- rhombohedral Mg7Ge6PoF42(11-20) slab [No. 148]: ML-r2SCAN meta-GGA ionisation energy 9.17 eV